Ac2Mo4O18Rb2Si in P1 | ML-r2SCAN meta-GGA | ε_elec from r2SCAN 3.15
hexagonal GaN (10-10) covered by cubic BaTe (100) | ML-r2SCAN+rVV10 with HSE06 band edges | valence-band offset (BaTe minus GaN) 0.97 eV
Se8Sn9 in P4/m | ML-HSE06 hybrid DFT | estimated band-gap energy 0.12 eV
Be2CdS5Zn2 in P21, (001)-oriented surface, from the bulk band edges | ML-HSE06 hybrid DFT | VBM depth below vacuum 6.75 eV
CdMg2Te5Zn2 in C2, (001)-oriented surface, from the bulk band edges | ML-r2SCAN meta-GGA | VBM depth below vacuum 5.75 eV
FeIn2Ti6 in P-62m, (11-21)-oriented surface | ML-r2SCAN meta-GGA | γ_surf 1.74 J m⁻²
Sc (0001)/MgO (001) | ML-r2SCAN+rVV10 with HSE06 band edges | Schottky barrier to the conduction band 1.89 eV
Ir2P2Rb in I4/mmm, (112)-oriented surface | ML-r2SCAN meta-GGA | WF 3.64 eV
Ti2TeSi2 in P4/mbm | ML-r2SCAN meta-GGA | plasma energy ħω_p 2.35 eV
orthorhombic ZnAs (100) with a tetragonal CuAl2 (101) overlayer | ML-r2SCAN+rVV10 (remark: this method failed a lab check) | work of separation W_sep 1.33 J m⁻²
P2O5 in P4/n, neutral O vacancy, O-rich | ML-r2SCAN meta-GGA | defect formation energy 3.53 eV
Co3Sb2Zr2 in R3m | ML-r2SCAN meta-GGA | E_form -0.51 eV per atom
CrGaO6Te in P-31c | ML-r2SCAN+rVV10, averaged at 300 K | average hole effective mass 6.2 m_0
CaSi2B2O8 in Pnma, (001) surface, from the bulk band edges | ML-HSE06 hybrid DFT | VBM depth below vacuum 8.78 eV
CsF4Sc in Cmcm | ML-r2SCAN meta-GGA (remark: without LO-TO splitting) | ω_max(Γ) 575 cm^-1
Li3Na3O8V2 in I-42m, for T = 300 K | ML-r2SCAN meta-GGA | phonon thermal conductivity of the isotopically pure crystal 2.38 W m-1 K-1